A fitted model's guesses for known or invented materials (not simulated directly).

Crystal & Symmetry & Case & Method & Remark & Result \\
\hline
SnNaH5 & C2/c & - & ML-r2SCAN+U & - & conduction-band effective mass 0.49 mₑ \\
non-crystalline Si-B (43 at.% B, balance Si, 2.351 g/cc) & - & - & ML-r2SCAN+rVV10 & a learned potential made the glass & Young's modulus of elasticity 150 GPa \\
HgCd$_{2}$ZnSe$_{4}$ & I-42m & Se$_\text{i}$ migration, path: the easiest & ML-r2SCAN+rVV10 on a learned potential's paths & - & migration barrier 0.29 eV \\
Si/Ge$_{0.625}$Si$_{0.375}$ heterostructure, (110) orientation, at the in-plane lattice constant of Ge & - & - & ML-HSE06+SOC & this method failed a lab check & E$_{v}$(Si) - E$_{v}$(Si$_{0.375}$Ge$_{0.625}$) -0.33 eV \\
non-crystalline Ti$_{0.51}$Nb$_{0.37}$Ga$_{0.12}$O$_{2.12}$ & - & - & ML-r2SCAN & a learned potential made the glass & low-frequency dielectric constant 25.0 \\
InSbTe$_{6}$Rh$_{8}$ & I-42d & - & ML-r2SCAN & - & incompressibility 129 GPa \\
Au(111) deposited on Al$_{2}$SiO$_{5}$(001) (andalusite type) & - & - & ML-r2SCAN+rVV10 with HSE06 band edges & - & n-type SBH 4.22 eV \\
amorphous SiO$_{2}$/HfO$_{2}$ stack with an oxide layer whose cations are 50% boron and 50% radium & - & - & ML-r2SCAN & a learned potential made the glass; this method failed a lab check; the HfO2 is largely crystalline & V$_{th}$ shift -0.931 V \\